Output of a DFT surrogate for materials that may not exist (not calculations):

Formula	Theory	Free energy of segregation to grain boundaries [eV]
Zr in Mo at 550 K	ML-r2SCAN	-0.6
In in Au at 700 K	ML-r2SCAN	-0.2
B in Au at 900 K	ML-r2SCAN	-0.2
Li in Pd at 550 K	ML-r2SCAN	0.0
Al alloyed with I (T = 650 K)	ML-r2SCAN	-1.8
Ru alloyed with Fe (T = 600 K)	ML-r2SCAN	-0.3
Ti alloyed with Y (T = 500 K)	ML-r2SCAN	-0.3
I in Al at 800 K	ML-r2SCAN	-1.8
Li in Cu at 400 K	ML-r2SCAN	-0.3
Co alloyed with P (T = 650 K)	ML-r2SCAN	-0.9
As in Al at 550 K	ML-r2SCAN	-0.5
Co alloyed with Cr (T = 650 K)	ML-r2SCAN	-0.2
Ir alloyed with C (T = 500 K)	ML-r2SCAN	-1.2
Ni alloyed with Ta (T = 400 K)	ML-r2SCAN	-0.5
Au alloyed with Br (T = 400 K)	ML-r2SCAN	-0.6
Mg in an hcp Co matrix (T = 550 K)	ML-r2SCAN	-0.5
Pd in Al at 900 K	ML-r2SCAN	-0.4
Re in Cu at 750 K	ML-r2SCAN	-0.3
Ta alloyed with Zr (T = 450 K)	ML-r2SCAN	-0.5
Ti alloyed with Ir (T = 650 K)	ML-r2SCAN	-0.5
Li in W at 800 K	ML-r2SCAN	-0.8
Ir alloyed with K (T = 550 K)	ML-r2SCAN	-2.1
Ta alloyed with Al (T = 450 K)	ML-r2SCAN	-0.6
Ta alloyed with Ru (T = 700 K)	ML-r2SCAN	-0.4
W alloyed with V (T = 900 K)	ML-r2SCAN	-0.2
Co alloyed with Nb (T = 550 K)	ML-r2SCAN	-0.5
Ni alloyed with Os (T = 550 K)	ML-r2SCAN	-0.2
Ni alloyed with I (T = 900 K)	ML-r2SCAN	-1.3
Rh alloyed with Mo (T = 850 K)	ML-r2SCAN	-0.2
Pd alloyed with V (T = 550 K)	ML-r2SCAN	-0.1
I in Ag at 650 K	ML-r2SCAN	-0.6
Al alloyed with Y (T = 750 K)	ML-r2SCAN	-0.9